Machine-learning estimates, not calculations

1. tetragonal SrTiO3 (I4/mcm), Ga substituting for Ti paired with substitutional Si on the Sr sublattice: estimated HSE06 (remark: shallow levels aren't counted) +3/+1 thermodynamic level below the CBM 2.97 eV
2. Ge, interstitial Lu atoms with charge +3, diamond-cubic: surrogate r2SCAN migration barrier 1.26 eV
3. wurtzite ZnO, Si_Zn-N_i pair: ML-HSE06 (remark: shallow levels aren't counted) CBM-referenced depth of ε(+2/+1) 2.12 eV
4. wurtzite GaN (P63mc), F at a N site paired with Ta in place of one Ga atom: ML-HSE06 binding energy for F_N(0) + Ta_Ga(+2) → F_N–Ta_Ga(+2) 0.71 eV
5. rutile GeO2, Ag on Ge's site next to Sc on Ge's site: estimated HSE06 binding energy (positive if they attract) (between neutral defects) 0.89 eV
6. wurtzite AlN, Li at an Al site next to a Ta_Al substitution: ML-estimated HSE06 (remark: shallow levels aren't counted) +1/0 thermodynamic level (from VBM) 0.89 eV
7. InGaZnO4 (P2/m), La occupying one Zn site immediately neighbouring substitutional Si on the Zn site, an ordered alloy: ML-predicted HSE06 neutral complex dissociation energy -0.37 eV
8. polar orthorhombic HfO2, C_O substitutional defect paired with As occupying one Hf site at nearest-neighbour distance: surrogate HSE06 (remark: shallow levels aren't counted) transition level above valence band (-3/-5) 5.34 eV
9. TiO2 (P42/mnm), P in interstitial configuration in charge state -1, rutile: ML-estimated HSE06 migration barrier 1.19 eV
10. 4H-SiC, Al_C-Mg_Si complex: estimated HSE06 (remark: shallow levels aren't counted) E(+1/0) − E_VBM 0.89 eV
11. zinc-blende SiGe, single Se atom replacing Ge and the V_Si defect on neighbouring sites, an ordered alloy: ML-predicted HSE06 association energy for Se_Ge(+2) + v_Si(-1) → Se_Ge–v_Si(+1) 2.02 eV
12. β-Si3N4, Ag on Si's site next to a vacancy of N: estimated HSE06 (remark: shallow levels aren't counted) ε(-3/-4) − E_V 5.06 eV